Calculated results with some random noise added

hafnium zirconate in Pc, F_O–V_Hf pair, ordered alloy | approximate HSE06 (remark: F_O–v_Hf(+1) can rearrange into a lower defect; the host may rearrange around F_O–v_Hf(+1); F_O–v_Hf can rearrange into a lower defect; v_Hf(0) can rearrange into a lower defect; the host may rearrange around v_Hf(0); v_Hf can rearrange into a lower defect) | pairing energy (Fermi level at the host's own trapped hole's level, positive means attraction): 0.66 eV
indium gallium zinc oxide in P2/m, Sn_Ga–Sn_In pair, ordered alloy | approximate HSE06 | pairing energy (neutral pair from neutral constituents, positive means attraction): -0.46 eV